Learned estimates of DFT results for possibly hypothetical materials.

When InSr2GeN [P4/mmm] is calculated with ML-r2SCAN, the longitudinal sound velocity is 4.58 km s⁻¹.

When MoIn2F5 [C2/c] is calculated with ML-r²SCAN+rVV10, the longitudinal sound velocity is 2.70 km s⁻¹.

When GaInHgS4 [C2] is calculated with ML-r2SCAN, the longitudinal sound velocity is 3.50 km s⁻¹.

We ran ML-r2SCAN on Zn2Sn2MgHf [P-3m1] and found that its longitudinal sound velocity is 3.83 km s⁻¹.

When GaIn2La9 [I4/mmm] is calculated with ML-r2SCAN, the longitudinal sound velocity is 3.00 km s⁻¹.

We ran ML-r2SCAN on CoPtZn4Si2 [P-6m2] and found that its longitudinal sound velocity is 5.20 km s⁻¹.

We ran ML-r²SCAN+rVV10 on Ti12H14Mg3V16O6 [P-1] and found that its longitudinal sound velocity is 7.05 km s⁻¹.

We ran ML-r2SCAN on Rh2NiBa2 [Immm] and found that its longitudinal sound velocity is 3.40 km s⁻¹.

We ran ML-r2SCAN on SrCa3Ti4O12 [Pm] and found that its longitudinal sound velocity is 8.43 km s⁻¹.

We ran ML-r2SCAN on Al2WGe6 [C222] and found that its longitudinal sound velocity is 5.54 km s⁻¹.

When Mg2InSb [P63/mmc] is calculated with ML-r2SCAN, the longitudinal sound velocity is 3.59 km s⁻¹.

When LaY9Al21Fe6 [P-3m1] is calculated with ML-r2SCAN, the longitudinal sound velocity is 6.16 km s⁻¹.

When Al2Cu2Ge4O13 [P21/m] is calculated with ML-r²SCAN+U, the longitudinal sound velocity is 5.84 km s⁻¹.

When Ir2BaSi2 [Fddd] is calculated with ML-r2SCAN, the longitudinal sound velocity is 4.48 km s⁻¹.

We ran ML-r2SCAN on Sc2AuCa8 [C2/m] and found that its longitudinal sound velocity is 3.92 km s⁻¹.

We ran ML-r²SCAN+rVV10 on Re2VO4F9 [R-3m] and found that its longitudinal sound velocity is 2.95 km s⁻¹.

We ran ML-r2SCAN on Zr5Ta3N [P63/mcm] and found that its longitudinal sound velocity is 4.74 km s⁻¹.

When Cd3Ti [Pm-3m] is calculated with ML-r2SCAN, the longitudinal sound velocity is 3.85 km s⁻¹.

We ran ML-r2SCAN on Gd4Ni24Bi8Sb9 [Cmcm] and found that its longitudinal sound velocity is 4.10 km s⁻¹.

We ran ML-r2SCAN on TiFeLaSi2 [I-4m2] and found that its longitudinal sound velocity is 5.77 km s⁻¹.

We ran ML-r2SCAN on RhNiLaAs2 [P4/nmm] and found that its longitudinal sound velocity is 5.08 km s⁻¹.

We ran ML-r2SCAN on Sc8As3Se5 [R-3m] and found that its longitudinal sound velocity is 5.71 km s⁻¹.

We ran ML-r²SCAN+U on Cu8Co4Sc3YSr8O28 [Imm2] and found that its longitudinal sound velocity is 6.29 km s⁻¹.

We ran ML-r2SCAN on PdSn2Ga5Ca3 [Cmcm] and found that its longitudinal sound velocity is 4.19 km s⁻¹.